Estimated by a model fitted to DFT

Compound & Method & Work of separation [J/m²] \\
\hline
Ta3B2(111)/SrPd5(10-10) & estimated r2SCAN+rVV10 & 5 \\
CeO2(111)/Cu2MgSiSe4(010) & estimated r2SCAN+rVV10 & 0.7 \\